Neural-network predictions for possibly hypothetical materials

Re2Ni4Zn3 (P-3m1); ML-r²SCAN; unscreened intraband plasma energy: 4.28 eV
tetragonal MnPdIr$_{2}$ (P4/mmm, tetragonal); ML-r²SCAN; unscreened intraband plasma energy: 5.55 eV
HfZrAu6Se14 (I4/mmm); ML-r²SCAN+rVV10; unscreened intraband plasma energy: 2.62 eV
orthorhombic Ag$_{6}$Ni$_{2}$Mo (Immm, orthorhombic); ML-r²SCAN; unscreened intraband plasma energy: 4.23 eV
orthorhombic La$_{2}$CoTe (Cmcm, orthorhombic); ML-r²SCAN; unscreened intraband plasma energy: 2.19 eV
tetragonal Zr$_{3}$Ni$_{2}$ (P4/mbm, tetragonal); ML-r²SCAN; unscreened intraband plasma energy: 2.90 eV
tetragonal ZrNi$_{4}$C$_{2}$ (P4$_{2}$/mnm, tetragonal); ML-r²SCAN; unscreened intraband plasma energy: 3.21 eV
tetragonal Pt$_{2}$Co$_{2}$Ir$_{2}$AgRh (P$\bar{4}$m2, tetragonal); ML-r²SCAN; unscreened intraband plasma energy: 4.55 eV